Compound & Symmetry & Case & Theory & Surface energy γ [J/m²] \\
\hline
Ca$_3$Zn$_2$CdSi$_6$P$_{12}$ (100) & P2$_1$/m, no. 11 & - & ML-r2SCAN+rVV10 & 0.88 \\
Ba2AgBi & Amm2 & (100) surface & ML-r2SCAN+rVV10 & 0.54 \\
Mg$_6$CoIn$_2$ (21$\bar{3}$0) & P$\bar{6}$2m, no. 189 & - & ML-r2SCAN & 0.81 \\
BePdO$_3$ (111) & Pm$\bar{3}$m, no. 221 & - & ML-r2SCAN & 1.03 \\